Learned estimates of DFT results for known or invented materials (not calculations)

At the ML-r2SCAN+rVV10 with HSE06 band edges level, Ir(111) on LaPO4(001) (monazite structure) shows an electron barrier of 3.9 eV. At the ML-HSE06+SOC level, the Al₀.₃₁₂₅Ga₀.₆₈₇₅As₀.₉₃₇₅Sb₀.₀₆₂₅/Ge heterojunction on a (110) Zn₀.₁₈₇₅Mg₀.₈₁₂₅S substrate (remark: this method failed a lab check) shows a hole barrier from the first layer into the second of -0.7 eV. At the ML-r2SCAN meta-GGA level, IrCuIn₄(112) surface [P4/mmm, tetragonal] shows a surface energy of 0.9 J/m². According to ML-r2SCAN and r2SCAN+rVV10, S₂Se [R3m, rhombohedral] has an electronic permittivity of 9. According to ML-GGA-PBEsol, WZn(001) surface [Cmmm, orthorhombic] has a surface energy of 1.5 J/m². According to ML-r2SCAN+rVV10 with HSE06 band edges, the ScAl₃(110) (Pm3̄m)/BP(110) (F4̄3m) interface (remark: this method failed a lab check) has an electron barrier of 1.3 eV. According to ML-HSE06 hybrid DFT, Na2Cr2PuS6 [C2/m] has an estimated band gap of 1.9 eV. At the ML-r2SCAN+rVV10 with HSE06 band edges level, a ZrTe₂ contact to 1L MoTe₂ (remark: this method failed a lab check) shows an electron barrier of 1.2 eV. According to ML-r2SCAN meta-GGA, ordered K₀.₅Na₀.₅LiSeO₄ [P2₁2₁2₁, orthorhombic] has a hole mass of 15 m_e. According to ML-r2SCAN+U, ScTeO₃ [Cc, monoclinic] has a hole mass of 2.7 m_e. At the ML-r2SCAN meta-GGA level, Co₃Pd [R3̄m, rhombohedral] shows a bulk modulus of 203 GPa. At the ML-r2SCAN+rVV10 level, LiF(110) covered by Cu(001) (remark: this method failed a lab check) shows a work of separation of 0.6 J/m². At the ML-r2SCAN+U level, LiMnFeI₃F₃ [Pm, monoclinic] shows a mean electron mass of 10 electron masses. At the ML-r2SCAN meta-GGA level, Nb₈Al₆B₁₁ [P3̄m1, trigonal] shows an energy of formation of -0.6 eV per atom. According to ML-r2SCAN meta-GGA, SrScBi [I4/mmm, tetragonal] has a shear modulus of 27 GPa. At the ML-r2SCAN, quasi-harmonic to first order level, Sr₂Mg₅Au₃ [Cmc2₁, orthorhombic] shows a mean linear thermal expansion at 300 K by r2SCAN of 17 10⁻⁶/K. At the ML-r2SCAN+rVV10 level, TiN(100) (Fm3̄m)/CaMg₂Sb₂(0001) (P3̄m1) (remark: this method failed a lab check) shows a work of separation of 0.8 J/m². According to ML-r2SCAN with HSE06 band edges, PdSi on top of F-terminated diamond(111) (remark: this method failed a lab check) has an electron barrier of 0.8 eV. According to ML-r2SCAN+rVV10 with HSE06 band edges, a ZrSiTe contact to 1L MoS₂ (remark: this method failed a lab check) has an electron barrier of 0.8 eV. According to ML-r2SCAN meta-GGA, LiLa₂Ni₁₆ [R3m, rhombohedral] has an energy of formation of -0.1 eV per atom. According to ML-r2SCAN with HSE06 band edges, a Mg monovacancy in ordered Mg₁.₂Zn₀.₈SeO [Pbam, orthorhombic] (in the growth environment that most promotes this defect) (remark: further charges may be stable) has a formation energy with Fermi level in mid gap of 0.9 eV. At the ML model of a dielectric-dependent hybrid+SOC level, the Y₀.₅Bi₀.₅ScO₃/PbHf₀.₂₅Ti₀.₇₅O₃ heterojunction on a (001) AgTaO₃ substrate (remark: this method failed a lab check) shows an electron barrier from the first layer into the second of -1.7 eV. According to ML-r2SCAN meta-GGA, K₂BeSiSe₄ [Pc, monoclinic] has a bulk modulus of 26 GPa. According to ML-r2SCAN meta-GGA, Mg8ScAl15Ge8N32 [I-4] (temperature: 300) has a mean lattice thermal conductivity with one isotope of each element at 300 K by the Boltzmann equation in r2SCAN of 65 W/(m K).